CaZrO3/KTaO3, strained to K0.5Na0.5TaO3 (001)
functional: an ML model of a dielectric-dependent hybrid + SOC
remark: this method failed a lab check
band offset CBM(KTaO3) − CBM(CaZrO3): -2.19 eV

AgBa3Nb2O9 [C2/m]
functional: ML-r²SCAN
static dielectric constant κ: 53.9